## hexagonal BN(0001)/Cu2O(111) interface, coincidence cell 2
ML-r2SCAN+rVV10 results
remark: this method failed a lab check
work per unit area to separate the interface into two free surfaces: 0.48 J/m²

## Ta3Zn2Tb in P4_132, #213, (1 0 0) facet
ML-r²SCAN results
E_surf: 1.98 J/m²